ML estimates for known or invented materials.

[ML-HSE06] majindeite (Mg2Mo3O8), Li-on-Mg substitution (remark: further charges may be stable): E(0/-1) - E_VBM = 0.90 eV
[ML-r²SCAN with HSE06 band edges] ordered CuAlTe0.5Se1.5 [C2], N-on-Se substitution (remark: further charges may be stable): E(0/-1) - E_VBM = 0.13 eV